| Formula | Space group | System | Theory | Remark | Result |
|---|---|---|---|---|---|
| silver metaborate | P3221, no. 154 | - | ML-HSE06 hybrid DFT | - | predicted band gap 3.07 eV |
| VCuP (100) surface | P4/nmm, no. 129 | - | ML-r2SCAN meta-GGA | - | WF 4.24 eV |
| SnGaCN | R3m, no. 160 | - | ML-r2SCANh | - | predicted band gap 1.41 eV |
| double-layer TiSb2 | - | - | ML-r2SCAN+rVV10 | this method failed a lab check | ideal work of separation 0.425 J/m² |
| manganese metal | P63/mmc, no. 194 | single molybdenum impurity atom | ML-r2SCAN meta-GGA | - | solution energy referenced to the solute's elemental chemical potential 0.16 eV |
| crystalline NbVN2 gate electrode on a-HfO2 | - | - | ML-r2SCAN meta-GGA | a learned potential made the glass; this method failed a lab check | metal gate effective work function 3.80 eV |
| Au4FeNb4Ti8C | R-3m, no. 166 | - | ML-r2SCAN meta-GGA | - | bulk elastic modulus 162 GPa |
| Fe3Bi gate electrode on a-ZrO2 | - | - | ML-r2SCAN meta-GGA | a learned potential made the glass; this method failed a lab check | metal gate effective work function 4.39 eV |